These calculated values have been blurred a little, so none is exact.

Question: For a vertical LaOCl/BiITe heterostructure of monolayers, what is the conduction band offset (LaOCl relative to BiITe) in approximate r2SCAN+rVV10 with HSE06 band edges? Answer: about 2.4 eV.
The approximate r2SCAN+rVV10 with HSE06 band edges valence band offset (antimonene relative to MoSe2) for a vertical MoSe2/antimonene heterostructure of monolayers (remark: this method failed a lab check: barrier for holes) is 0.16 eV.
Question: For the (C_O–H_i) defect complex in α-quartz SiO2 (P3221), what is the binding energy of the complex (C_O⁻ + H_i⁺ → (C_O–H_i)⁰, positive means attraction) in approximate DFT-HSE06? Answer: 4.5 eV.
For Ge on Ga's site next to a vacancy of O in beta-Ga2O3 (C2/m), the metastable charge-state transition level (2+/+) referenced to the VBM expected from approximate DFT-r2SCAN is about 0.84 eV.
The approximate DFT-r2SCAN functional places the unrelaxed work of separation for a-HfSiO4 with a crystalline HfC metal gate, with 7 interfacial O atoms per nm² (remark: a learned potential made the glass) at 1.77 J/m^2.
The binding energy of the complex (neutral defects, positive means attraction) that approximate DFT-HSE06 assigns to the (P_S–Se_S) defect complex in 2H-MoS2 (remark: P_S–Se_S(-1) has its parts in two layers) is -0.60 eV.
[approximate DFT-HSE06] The charge-state transition level (2+/+) under the CBM for Y on Al's site next to a vacancy of Al in α-Al2O3 (R-3c) (remark: Y_Al–v_Al(+2) can rearrange into a lower defect; the host may rearrange around Y_Al–v_Al(+2); Y_Al–v_Al(+1) can rearrange into a lower defect; the host may rearrange around Y_Al–v_Al(+1); Y_Al–v_Al can rearrange into a lower defect) is about 6.69 eV.
